{"formula": "Rb3LiMn3OF14", "sg": "Pm", "xc": "ML-r2SCAN+U", "F_vib(600 K) [meV per atom]": -95}
{"formula": "BaPtN", "sg": "P4₂/mmc, #131", "xc": "ML-DFT (r2SCAN)", "F_vib(600 K) [meV per atom]": -153}
{"formula": "Ba₄Si₃GeSe₁₂", "sg": "Cc, #9", "xc": "ML-r2SCAN+rVV10", "F_vib(600 K) [meV per atom]": -190}
{"formula": "Ba₂HfMnO₆", "sg": "I4/mmm, #139", "xc": "ML-r2SCAN+U", "F_vib(600 K) [meV per atom]": -69}